Calculated results with some random noise added

Within approximate HSE06, interstitial N in monoclinic HfO2 (P21/c) (remark: N_i can rearrange into a lower defect) is found to have a +3/+2 charge-state transition energy above the VBM of 1.45 eV.